Estimates for ideal, clean interfaces

AlP(100)/CuFeO2(01-12)
functional: ML-predicted r2SCAN+rVV10
ideal work of separation: 1.01 J/m²

ZrB12(100)/ZrTe(10-10)
functional: ML-predicted r2SCAN+rVV10
ideal work of separation: 0.85 J/m²

P-3m1 Li2CeP2(0001) on Fm-3m PbF2(111)
functional: ML-predicted r2SCAN+rVV10
ideal work of separation: 1 J/m²

NbAu2(10-10)/ZrMo2(111)
functional: ML-predicted r2SCAN+rVV10
ideal work of separation: 5.46 J/m²